Predictions of a model fitted to DFT (not calculations).

Compound	Symmetry	Theory	Shear elastic modulus [GPa]
PtAl5	Cmmm	ML-r²SCAN	47.4
Ge₂TeSe	R-3m, rhombohedral	ML-r2SCAN+rVV10	43.3